Estimates, from a fitted model

# ML-estimated enthalpy of formation [eV/atom]; ML-estimated Debye θ [kelvin]
Ba3Cr2O9: -2.63 290
SeAl: -0.98 240
FeMn<sub>3</sub>As<sub>3</sub>: -0.29 300
TbHS: -1.71 380
OsBi2: 0.20 190
FeI: -0.27 150
RuZnDy<sub>2</sub>O<sub>6</sub>: -2.68 400
NiCu<sub>7</sub>N<sub>4</sub>: 0.27 310
TlYTeO<sub>6</sub>: -1.92 370
NF<sub>2</sub>: -0.56 170
AsNi2: -0.29 300
HfRb<sub>2</sub>CO<sub>6</sub>: -2.40 320
Ag<sub>4</sub>GeTe<sub>3</sub>: -0.11 150
TlVS4: -0.55 180
Fe2Se5O13: -1.07 280
InSeBr: -0.82 150
Sr2GaNi9: -0.18 350
LuO (space group Fm-3m): -3.09 340
SGa<sub>3</sub> (space group I-4m2, #119): -0.37 280
SeHClO (space group P6<sub>3</sub>mc, #186): -0.56 180
selenium(VI) fluoride (SeF<sub>6</sub>): -1.62 150
Cs3Li(MoO4)2 (space group P-3m1): -2.25 210
LiMgHo<sub>4</sub>: -0.07 190
KTbF4: -4.01 340